Output of a DFT surrogate for materials that may not exist:

When hexagonal Ti3SiC2(0001) on tetragonal SnF4(001), lattice match 2 is calculated with ML-r²SCAN+rVV10 (remark: this method failed a lab check), the interface separation energy is 4.39 J/m2.